Output of a DFT surrogate for possibly hypothetical materials (not first-principles results):

ML-r2SCAN+rVV10 predicts that orthorhombic AgI3Rb2 (Cmc21) has an elastic modulus of 13.6 GPa. ML-r²SCAN predicts that Fr2SrZrAs2O9 (P2/c) has an elastic modulus of 67 GPa. ML-r2SCAN+U predicts that orthorhombic AlCl6MnTl (Imma) has an elastic modulus of 25.2 GPa. ML-r²SCAN predicts that Be2HfZn (P4/mmm) has an elastic modulus of 197 GPa.